Estimated by a model fitted to DFT

| Compound | Functional | Remark | Work of separation (WoS) [J/m²] |
|---|---|---|---|
| In (001)/MoB (001) | ML-predicted r2SCAN+rVV10 | - | 1.93 |
| F-43m SiC(110) on Pnma PbCl2(001) | ML-predicted r2SCAN+rVV10 | - | 0.88 |
| TiH2 (101)/6H SiC (0001)A | ML-predicted r2SCAN+rVV10 | this method failed a lab check: work of separation | 3.15 |
| V2AlC (0001)/HfO2 (010) [Pbca] | ML-predicted r2SCAN+rVV10 | this method failed a lab check: work of separation | 2.84 |
| K2Se (111)/AgI (100) | ML-predicted r2SCAN+rVV10 | - | 0.48 |
| Sc2C (01-11)/TiIr3 (100) | ML-predicted r2SCAN+rVV10 | - | 4.23 |
| Pnma IrGe(011) on R-3m Sb2Te2Se(0001) | ML-predicted r2SCAN+rVV10 | this method failed a lab check: work of separation | 0.63 |
| Li2Te (110)/Cu3NbSe4 (110) | ML-predicted r2SCAN+rVV10 | - | 0.61 |